ML estimates for materials that may not exist

We ran ML-r²SCAN+rVV10 on RbTlS in P3m1, trigonal and found that its mean electron mass is 0.48 m_e. When LaGe64 in P-43m is calculated with ML-r²SCAN+rVV10, the bulk modulus is 68 GPa. We ran ML-r²SCAN on Pb₃SnTi₂O₁₂ in P2/c, monoclinic and found that its electronic permittivity by r2SCAN is 6.18. We ran ML-r²SCAN+U on Y2MgSiO6 in Cmc21 and found that its energy of formation is -3.54 eV/atom. When Hf₁₂O₂₃ in Cm, monoclinic is calculated with ML-r²SCAN, the electronic permittivity by r2SCAN is 4.84. We ran ML-r²SCAN on a neutral Cu vacancy in Sr2Rh3Cu9 in Cm (Cu-rich) and found that its defect formation energy is 0.74 eV. When Mg₂CdN₂ in R3̄m, rhombohedral is calculated with ML-HSE, the electronic permittivity is 6.08. When Re (0001)/ML SnSe is calculated with ML-r²SCAN+rVV10 with HSE06 band edges (remark: this method failed a lab check), the electron barrier is 0.73 eV. When K₃Ba₂TaN₄ in C2/c, monoclinic is calculated with ML-r²SCAN, the electronic permittivity is 4.58. We ran ML-HSE on cesium arsenic bromide in P3̄m1, trigonal and found that its predicted band gap is 2.46 eV. We ran ML-HSE on a-Te₀.₆₄Sb₀.₃₆ (remark: a learned potential made the glass) and found that its predicted gap without tail states is 1.16 eV. We ran ML-r²SCAN on 4H-SiC (0001̄) contacted by TiPt₈ and found that its interface energy is 0.08 J/m².